According to ML-r2SCAN+rVV10, Na₂Te(111) covered by Ti₂InN(0001) (remark: this method failed a lab check) has an ideal work of separation of 0.79 J/m2.
According to ML-r2SCAN+U, BaLaFeMoO6 (space group P3m1) has a modulus of rigidity (G) of 74 GPa.
At the ML-r2SCAN+rVV10 with HSE06 band edges level, the Co(0001)–Si₂N₂O(110) (sinoite type) interface shows an n-type barrier height of 4.15 eV.
At the ML-DFT (r2SCAN) level, Ag3Sn5P6 (space group I-43m) (temperature: 300) shows a mean κ_lat at room temperature with no phonon–isotope scattering (r2SCAN phonon BTE) of 0.55 W/m·K.
According to ML-DFT (r2SCAN), the Pd_Co–Co_Pd double antisite in CoPd (space group Pm-3m, #221) (charge: 0) has a swap energy ΔE_swap for two nearby atoms of 0.33 eV.
According to ML-r2SCAN+U, the (2 0 -1) surface plane of InVO₄ (space group C2/m, #12) has an ionisation energy of 7.20 eV.
At the ML-hybrid DFT (HSE06) level, In₂Cu(SO₄)₂(WO₃)₂ (space group P-1, #2) shows an optical dielectric constant of 3.50.
At the ML-r2SCAN+rVV10 level, the Sn(100)–YB₂(10−11) (aluminium diboride type) interface (remark: this method failed a lab check) shows an ideal work of separation of 1.85 J/m2.
According to ML-r2SCAN+rVV10 with HSE06 band edges, an Y₂GeO₅(20-1)/cubic CdS(111)B stack, lattice match 3 has a ΔEv (Y₂GeO₅ relative to CdS) of -1.61 eV.
According to ML-r2SCAN+rVV10 with HSE06 band edges, a LaYO₃(100)/GaAs(110) stack has a ΔEv (LaYO₃ relative to GaAs) of -2.88 eV.
At the ML-DFT (r2SCAN) level, the (1 0 1) surface plane of SrAu₂Sn (space group Pnma, #62) shows a work function φ of 3.04 eV.
At the ML model of a learned potential level, a-GaGeSbSe (atomic ratio Ga:Ge:Sb:Se = 5:5:9:81) shows a density of 4.44 g cm⁻³.
According to ML-r2SCAN+rVV10, the Pb(111)–KCl(110) (rock salt type) interface (remark: this method failed a lab check) has an ideal work of separation of 0.24 J/m2.
At the ML-r2SCAN+rVV10, quasi-harmonic to first order level, LiCaMgTaO₆ (space group C2/c, #15) shows an average linear CTE at room temperature (r2SCAN) of 11.6 ppm/K.
According to ML-DFT (r2SCAN), crystalline Ti3NbN4 on amorphous SiO2 (remark: a learned potential made the glass) has a work of adhesion Wad for rigid separation of 0.77 J/m2.
According to ML-r2SCAN+rVV10 with HSE06 band edges, a cubic CuI(111)A/Ge₂As₂Te₅(0001) stack has a ΔEv (CuI relative to Ge₂As₂Te₅) of 0.02 eV.